Surrogate-model predictions

| formula | theory | remark | work of separation [J/m²] |
|---|---|---|---|
| hexagonal MoC (10-11) deposited on orthorhombic BaZnF4 (110) | surrogate r²SCAN+rVV10 | this method failed a lab check: work of separation | 1.64 |
| hexagonal Sr (10-11) deposited on orthorhombic NiSi (001) | surrogate r²SCAN+rVV10 | - | 2.1 |
| hexagonal Ti (0001) deposited on hexagonal Al5C3N (0001) | surrogate r²SCAN+rVV10 | this method failed a lab check: work of separation | 2.11 |
| orthorhombic ZrGe2 (010) deposited on hexagonal Nb2AlC (0001) | surrogate r²SCAN+rVV10 | - | 4.76 |
| rhombohedral Ni3S2 (10-11) deposited on fcc Th (100) | surrogate r²SCAN+rVV10 | - | 3.01 |
| hexagonal Hf5Si3 (0001) deposited on rhombohedral YOF (0001) | surrogate r²SCAN+rVV10 | this method failed a lab check: work of separation | 0.97 |
| Be (0001) on a S-terminated Ti2SC (0001) substrate | surrogate r²SCAN+rVV10 | this method has passed no lab check, and failed one on pairs that react | 1.5 |
| orthorhombic Nb2C (100) deposited on monoclinic MgWO4 (010) | surrogate r²SCAN+rVV10 | this method failed a lab check: work of separation | 2.08 |
| I4/m Hf5Te4(100) on Pm-3n Cr3Si(110) | surrogate r²SCAN+rVV10 | - | 2.77 |
| 1T-PdTe2 (0001) deposited on trigonal Ni2In3 (10-10) | surrogate r²SCAN+rVV10 | - | 1.44 |
| Zn (0001) on a PbF2 (110) substrate | surrogate r²SCAN+rVV10 | this method failed a lab check: a work of adhesion's change between two substrates | 0.34 |
| cubic Fe (110) deposited on hexagonal BaAg5 (10-10) | surrogate r²SCAN+rVV10 | - | 2.41 |
| bcc Cr (100) deposited on orthorhombic TlF3 (010) | surrogate r²SCAN+rVV10 | this method failed a lab check: work of separation | 5.62 |
| hexagonal LaZn5 (10-10) deposited on tetragonal ZrSiSe (001) | surrogate r²SCAN+rVV10 | - | 1.25 |
| bcc W (110) deposited on cubic HfW2 (100) | surrogate r²SCAN+rVV10 | - | 5.71 |
| perovskite Ti3AlC (100) deposited on tetragonal NbP (001) | surrogate r²SCAN+rVV10 | - | 4.03 |
| hexagonal Y5Ge3 (10-10) deposited on cubic LuNiSb (110) | surrogate r²SCAN+rVV10 | this method failed a lab check: work of separation | 2.17 |
| orthorhombic Cu3Sn (100) deposited on antifluorite Rh2P (110) | surrogate r²SCAN+rVV10 | - | 2.81 |
| Pm-3m TiIr3(111) on Fm-3m Li2Te(111) | surrogate r²SCAN+rVV10 | this method failed a lab check: work of separation | 1.16 |
| orthorhombic NiGe (101) deposited on orthorhombic HfTe5 (010) | surrogate r²SCAN+rVV10 | - | 0.96 |
| orthorhombic CaZrO3 (010) deposited on cubic RbH (110) | surrogate r²SCAN+rVV10 | - | 1.31 |
| MAX-phase Ti2AlN (0001) deposited on cubic TaIr3 (111) | surrogate r²SCAN+rVV10 | - | 5.77 |
| xenotime TbPO4 (100) deposited on trigonal Te (10-10) | surrogate r²SCAN+rVV10 | - | 0.31 |
| Re(0001) on N-ended Ti3AlN(111) (antiperovskite structure) | surrogate r²SCAN+rVV10 | this method has passed no lab check, and failed one on pairs that react | 4.38 |